Output of a DFT surrogate (not simulated directly).

[ML-HSE06 with spin–orbit coupling] InAlAs (62.5% In)/InAlSb (75% In) heterojunction, coherently strained to (110)-oriented InP (remark: this method failed a lab check): electron barrier from the first layer into the second = 0.17 eV
[ML-HSE06 with spin–orbit coupling] GaAs/In0.4375Al0.5625As0.375P0.625 heterojunction, coherently strained to (110)-oriented InP (remark: this method failed a lab check): electron barrier from the first layer into the second = 0.63 eV
[ML-HSE06 with spin–orbit coupling] InGaAs (62.5% In)/Al0.375Ga0.625As0.0625Sb0.9375 heterojunction, coherently strained to (001)-oriented In0.1875Ga0.8125Sb (remark: this method failed a lab check): electron barrier from the first layer into the second = 1.10 eV
[ML-HSE06 with spin–orbit coupling] In0.875Ga0.125As0.875Sb0.125/Al0.125Ga0.875As0.125Sb0.875 heterojunction, coherently strained to (001)-oriented InAs (remark: this method failed a lab check): electron barrier from the first layer into the second = 0.83 eV
[ML-HSE06 with spin–orbit coupling] Hg0.3125Mg0.6875Se/In0.25Al0.75As on GaAs(110) (remark: this method failed a lab check): electron barrier from the first layer into the second = 0.59 eV
[ML-HSE06 with spin–orbit coupling] InAsP (56.25% P)/Hg0.125Zn0.6875Cd0.1875Se heterojunction, coherently strained to (001)-oriented InP (remark: this method failed a lab check): electron barrier from the first layer into the second = 0.15 eV
[ML-HSE06 with spin–orbit coupling] In0.5625Ga0.4375As0.0625P0.9375/GaP heterojunction, coherently strained to (001)-oriented GaAs (remark: this method failed a lab check): electron barrier from the first layer into the second = -0.05 eV
[ML-HSE06 with spin–orbit coupling] InP/In0.5Al0.375Ga0.125As0.875Sb0.125 heterojunction, coherently strained to (001)-oriented InP (remark: this method failed a lab check): electron barrier from the first layer into the second = 0.07 eV
[ML-HSE06 with spin–orbit coupling] AlGaN (12.5% Al)/InGaN (12.5% In) heterojunction, coherently strained to (0001)-oriented GaN (remark: this method failed a lab check): electron barrier from the first layer into the second = -0.50 eV
[ML-HSE06 with spin–orbit coupling] InAs/Al0.6875Ga0.3125P0.1875Sb0.8125 heterojunction, coherently strained to (001)-oriented GaAs (remark: this method failed a lab check): electron barrier from the first layer into the second = 0.68 eV
[ML-HSE06 with spin–orbit coupling] In0.4375Al0.5625As0.9375P0.0625/In0.5625Ga0.4375As0.875P0.125 heterojunction, coherently strained to (001)-oriented InAs (remark: this method failed a lab check): electron barrier from the first layer into the second = -0.59 eV
[ML-HSE06 with spin–orbit coupling] InGaAs (68.75% In)/In0.25Al0.75As0.625Sb0.375 heterojunction, coherently strained to (001)-oriented In0.75Al0.25As (remark: this method failed a lab check): electron barrier from the first layer into the second = 1.10 eV
[ML-HSE06 with spin–orbit coupling] In0.1875Al0.8125As0.5625Sb0.4375/Zn0.5Mg0.5Se0.5Te0.5 on ZnTe(001) (remark: this method failed a lab check): electron barrier from the first layer into the second = 0.01 eV
[ML-HSE06 with spin–orbit coupling] Al0.5625Ga0.4375As0.25Sb0.75/InP heterojunction, coherently strained to (001)-oriented InAs (remark: this method failed a lab check): electron barrier from the first layer into the second = -0.76 eV
[ML-HSE06 with spin–orbit coupling] Si0.46875Ge0.53125/Si0.65625Ge0.34375 on Ge(110) (remark: this method failed a lab check): electron barrier from the first layer into the second = -0.12 eV
[ML-HSE06 with spin–orbit coupling] AlGaP (81.25% Al)/AlGaP (93.75% Al) heterojunction, coherently strained to (001)-oriented Al0.9375Ga0.0625As (remark: this method failed a lab check): electron barrier from the first layer into the second = -0.05 eV
[ML-HSE06 with spin–orbit coupling] InAlAs (62.5% In)/InGaAs (93.75% In) heterojunction, coherently strained to (001)-oriented InP (remark: this method failed a lab check): electron barrier from the first layer into the second = -0.52 eV
[ML-HSE06 with spin–orbit coupling] HgCdSe (12.5% Hg)/AlGaSb (50% Al) heterojunction, coherently strained to (110)-oriented InP (remark: this method failed a lab check): electron barrier from the first layer into the second = 0.99 eV
[ML-HSE06 with spin–orbit coupling] Al0.1875Ga0.8125P0.5625Sb0.4375/In0.1875Al0.6875Ga0.125As0.125Sb0.875 heterojunction, coherently strained to (001)-oriented InAs (remark: this method failed a lab check): electron barrier from the first layer into the second = 0.69 eV
[ML-HSE06 with spin–orbit coupling] ZnSSe (87.5% Se)/Ge heterojunction, coherently strained to (001)-oriented Si0.75Ge0.25 (remark: this method failed a lab check): electron barrier from the first layer into the second = 0.02 eV
[ML-HSE06 with spin–orbit coupling] AlAs0.5625P0.4375/In0.25Al0.75As on GaP(110) (remark: this method failed a lab check): electron barrier from the first layer into the second = -0.05 eV
[ML-HSE06 with spin–orbit coupling] InGaSb (31.25% In)/InAlAs (81.25% In) heterojunction, coherently strained to (001)-oriented InP (remark: this method failed a lab check): electron barrier from the first layer into the second = -0.59 eV
[ML-HSE06 with spin–orbit coupling] GaAs/AlPSb (25% Sb) heterojunction, coherently strained to (110)-oriented Ge (remark: this method failed a lab check): electron barrier from the first layer into the second = -0.13 eV
[ML-HSE06 with spin–orbit coupling] Si0.25Ge0.6875Sn0.0625/SiGe (15.625% Ge) heterojunction, coherently strained to (001)-oriented Si0.46875Ge0.53125 (remark: this method failed a lab check): electron barrier from the first layer into the second = -0.45 eV